Surrogate-model predictions

Compound	Theory	W<sub>sep</sub> [J/m^2]
Fd-3m ScNi<sub>2</sub>(111) on a P-3m1 Ta<sub>2</sub>C(0001) substrate	ML-estimated r2SCAN+rVV10	5.19